Source of all values: a machine-learned model estimating the named method's output, not calculations or measurements. Some random noise has been added.

For reference, the ML-predicted r2SCAN interfacial segregation energy for antimony at a site normally held by Si at the interface between NbH₂ (relaxed from COD 9009022) and Si (110) (remark: an idealized interface) is about -0.8 eV.
The table lists the ML-predicted r2SCAN bulk-to-interface transfer energy (dopant energy at the best interface site minus that in the semiconductor) for the cobalt interstitial placed at the YB₁₂-on-Si (110) interface (remark: an idealized interface) as about -0.83 eV.
When one arsenic atom in place of a host Ge atom at the interface between W and Ge (001) (remark: an idealized interface) is treated with ML-predicted r2SCAN, the segregation energy (dopant energy at the best interface site minus that inside the semiconductor) is -1.45 eV.
ML-predicted r2SCAN | an interstitial scandium atom in the interfacial region of Ag₃Sn/Si (001) (remark: an idealized interface) | segregation energy per dopant atom | about -2.1 eV
The ML-predicted r2SCAN functional places the best-site segregation energy for Os on Si (110) with one bismuth atom in place of a host Si atom at the interface (remark: an idealized interface) at about -0.8 eV.
The ML-predicted r2SCAN energy of segregation (dopant at the optimal interface site minus dopant in the semiconductor) for substitutional boron on the Si site at the SiGe (001) face beneath a layer of Lu (hcp) (remark: an idealized interface) is -0.1 eV.
